Machine-learning estimates, not calculations

## Cu₂SnTe₃ (010)/Rh (110) stack
surrogate r²SCAN+rVV10 results
work of interfacial separation: 2.53 J m⁻²

## Zr (101̄0)/Mo₃Ga (100) stack
surrogate r²SCAN+rVV10 results
work of interfacial separation: 4.88 J m⁻²

## Al₃Sc (111) on top of Sc₂Si₂O₇ (110)
surrogate r²SCAN+rVV10 results
remark: this method failed a lab check: a work of adhesion's change between two substrates
work of separation (WoS): 0.91 J m⁻²

## F-43m InP(110) on Fd-3m ZnRh2O4(110)
surrogate r²SCAN+rVV10 results
work of interfacial separation: 2.49 J m⁻²

## CoPt (001)/BaNbO₃ (100) stack
surrogate r²SCAN+rVV10 results
work of interfacial separation: 2.69 J m⁻²

## CuTe (001)/SrMg₂Sb₂ (0001) stack
surrogate r²SCAN+rVV10 results
remark: this method failed a lab check: work of separation
work of interfacial separation: 0.45 J m⁻²

## YPd₃ (110)/cubic ZrO₂ (110) stack
surrogate r²SCAN+rVV10 results
remark: this method failed a lab check: work of separation
work of interfacial separation: 1.6 J m⁻²

## Fm-3m Ag(111) on I4/mmm Pt2Si(112)
surrogate r²SCAN+rVV10 results
work of interfacial separation: 2.41 J m⁻²